Estimated by a model fitted to DFT

monoclinic HfO2 (P21/c), W on Hf's site next to interstitial vanadium (V, which isn't a vacancy) | ML-estimated HSE06 (remark: shallow levels aren't counted) | transition level below conduction band (+3/+2) 2.91 eV